Estimated by a model fitted to DFT

| Crystal | Symmetry | System | Functional | Result |
|---|---|---|---|---|
| alpha-quartz SiO2 | P3221 | F on O's site next to interstitial Be | ML-predicted HSE06 hybrid DFT | binding energy (positive if they attract) (between neutral defects) 1.54 eV |
| HfZrO4 | Pc | La on Hf's site next to Re on Zr's site, an ordered alloy | ML-estimated HSE06 hybrid DFT | binding energy (positive if they attract) (Fermi level at the host's own trapped hole's level) -0.02 eV |
| ZB gallium monoarsenide | - | complex formed by a Ge-for-Ga substitution and a S-for-As substitution (Ge_Ga–S_As) | ML-estimated HSE06 hybrid DFT | binding energy (positive if they attract) (Fermi level at the conduction band's bottom) 0.26 eV |
| romarchite (tin(II) oxide) | - | complex formed by a Ga-for-Sn substitution and a C interstitial defect (Ga_Sn–C_i) | ML-HSE06 hybrid DFT | binding energy (positive if they attract) (Ga_Sn(-1) + C_i(+2) → Ga_Sn–C_i(+1)) 1.22 eV |
| bixbyite In2O3 | Ia-3 | C on O's site next to Ta on In's site | surrogate HSE06 hybrid DFT | binding energy (positive if they attract) (between neutral defects) 0.74 eV |
| diamond-cubic germanium | - | complex formed by N at a substitutional site and a Co interstitial defect (N_Ge–Co_i) | estimated HSE06 hybrid DFT | binding energy (positive if they attract) (N_Ge(-1) + Co_i(+1) → N_Ge–Co_i(0)) 1.14 eV |
| wurtzite gallium mononitride | P63mc | complex formed by a F-for-N substitution and a Si-for-N substitution (F_N–Si_N) | estimated HSE06 hybrid DFT | binding energy (positive if they attract) (F_N(+2) + Si_N(+1) → F_N–Si_N(+3)) -0.43 eV |
| zinc-blende GaP | F-43m | Nb on Ga's site next to interstitial F | ML-estimated HSE06 hybrid DFT | binding energy (positive if they attract) (Nb_Ga(0) + F_i(-1) → Nb_Ga–F_i(-1)) 0.46 eV |
| monoclinic gallium sesquioxide | - | complex formed by an I-for-O substitution and a Re-for-Ga substitution (I_O–Re_Ga) | ML-HSE06 hybrid DFT | binding energy (positive if they attract) (I_O(+1) + Re_Ga(+3) → I_O–Re_Ga(+4)) -1.36 eV |
| baddeleyite-type hafnium(IV) oxide | - | complex formed by a Be-for-Hf substitution and a Sn-for-Hf substitution (Be_Hf–Sn_Hf) | ML-HSE06 hybrid DFT | binding energy (positive if they attract) (Be_Hf(+1) + Sn_Hf(0) → Be_Hf–Sn_Hf(+1)) 0.38 eV |
| indium gallium zinc oxide (InGaZnO4) | P2/m | complex formed by a La-for-Zn substitution and an O self-interstitial (La_Zn–O_i), an ordered alloy | ML-predicted HSE06 hybrid DFT | binding energy (positive if they attract) (La_Zn(+1) + O_i(+1) → La_Zn–O_i(+2)) -0.34 eV |
| m-zirconium(IV) oxide | - | complex formed by a N interstitial defect and an O self-interstitial (N_i–O_i) | ML-predicted HSE06 hybrid DFT | binding energy (positive if they attract) (N_i(+2) + O_i(0) → N_i–O_i(+2)) 0.6 eV |
| diamond cubic Si | Fd-3m | Ag on Si's site next to a vacancy of Si | surrogate HSE06 hybrid DFT | binding energy (positive if they attract) (Ag_Si(+1) + v_Si(0) → Ag_Si–v_Si(+1)) 3.01 eV |
| 3C-carborundum | F-43m | complex formed by an O-for-C substitution and a F interstitial defect (O_C–F_i) | ML-estimated HSE06 hybrid DFT | binding energy (positive if they attract) (between neutral defects) 4.65 eV |
| β-trisilicon tetranitride | - | nitrogen divacancy (V_N–V_N) | ML-HSE06 hybrid DFT | binding energy (positive if they attract) (v_N(+1) + v_N(+1) → v_N–v_N(+2)) -0.17 eV |
| wurtzite BeO | P63mc | As on Be's site next to As on O's site | ML-predicted HSE06 hybrid DFT | binding energy (positive if they attract) (between neutral defects) 4.89 eV |
| 2H-aluminium nitride | - | complex formed by a P-for-Al substitution and an Y-for-Al substitution (P_Al–Y_Al) | ML-predicted HSE06 hybrid DFT | binding energy (positive if they attract) (Fermi level at mid-gap) 0.27 eV |
| corundum (aluminum(III) oxide) | - | complex formed by a Se-for-O substitution and a Zn-for-Al substitution (Se_O–Zn_Al) | ML-predicted HSE06 hybrid DFT | binding energy (positive if they attract) (between neutral defects) 1.91 eV |
| rutile GeO2 | P42/mnm | F on O's site next to Ni on Ge's site | ML-predicted HSE06 hybrid DFT | binding energy (positive if they attract) (F_O(+1) + Ni_Ge(-2) → F_O–Ni_Ge(-1)) 1.44 eV |
| 2H-tungsten(IV) selenide | - | complex formed by a Mo-for-W substitution and a Mo-for-W substitution (Mo_W–Mo_W) | ML-estimated HSE06 hybrid DFT | binding energy (positive if they attract) (between neutral defects) -0.16 eV |
| carbon (C) | Fd-3m | complex formed by a H interstitial defect and a Na interstitial defect (H_i–Na_i) | ML-HSE06 hybrid DFT | binding energy (positive if they attract) (H_i(-1) + Na_i(+1) → H_i–Na_i(0)) 2.14 eV |
| wurtzite zinc monoxide | - | complex formed by a Si-for-Zn substitution and a Sr-for-Zn substitution (Si_Zn–Sr_Zn) | surrogate HSE06 hybrid DFT | binding energy (positive if they attract) (Fermi level at mid-gap) 0.16 eV |
| zinc-blende InP | F-43m | F on P's site next to O on P's site | surrogate HSE06 hybrid DFT | binding energy (positive if they attract) (between neutral defects) 0.73 eV |
| disilicon dinitride oxide (Si2N2O) | Cmc21 | complex formed by a N antisite on the O site and a S-for-O substitution (N_O–S_O) | surrogate HSE06 hybrid DFT | binding energy (positive if they attract) (between neutral defects) 0.17 eV |